A fitted model's guesses for known or invented materials (not simulated directly).

| compound | symmetry | system | functional | remark | result |
|---|---|---|---|---|---|
| MnZnTe$_2$ | I-42d | tellurium-site vacancy (VTe) | an ML model of the study of a defect (r2SCAN+rVV10, against HSE06's band edges) | further charges may be stable | mid-gap defect formation energy in the most favourable chemical-potential limit 2.66 eV |
| ScGe$_2$(010)/InGaSb$_2$(001) [zincblende (100)] | - | - | ML-r2SCAN+rVV10 with HSE06 band edges | this method failed a lab check | electron Schottky barrier 0.06 eV |
| La$_2$Si$_2$Ir | I4/mmm | - | ML-r²SCAN | - | shear modulus 44.2 GPa |
| Cu$_3$Au(111) coating on MoN(0001) | - | - | ML-r2SCAN+rVV10 | this method failed a lab check | interface separation energy 2.39 J/m2 |
| CsMgAs | P4/nmm | - | ML-r²SCAN | - | effective mass of a hole (m*$_h$) 0.85 m0 |
| CuPd(110) coating on KCl(110) | - | - | ML-r2SCAN+rVV10 with HSE06 band edges | - | electron Schottky barrier 2.83 eV |
| Nb$_5$SnSe$_5$ | C2/m | - | ML-r2SCAN+rVV10 | - | heat of formation -0.78 eV atom⁻¹ |
| interface between crystalline YZrN$_2$ and a-HfO$_2$ | - | - | ML-r²SCAN | a learned potential made the glass; this method failed a lab check | gate electrode EWF 3.32 eV |
| non-crystalline 64.9SrO-26.4Ga$_2$O$_3$-8.8Sc$_2$O$_3$ (mol%) | - | - | an ML model of a learned potential | - | dens. 4.25 g/cc |
| Au$_2$GaO | Cmcm | (110) surface plane | ML-r²SCAN | - | work function Φ 4.93 eV |
| Sb3Au on amorphous ZrO2 | - | - | ML-r²SCAN | a learned potential made the glass | work of separation with slabs frozen at the interface geometry 0.34 J/m2 |
| CuSbTe$_2$ | P6$_3$mc | (21-30) surface plane | ML-r2SCAN+rVV10 | - | ionization potential 4.68 eV |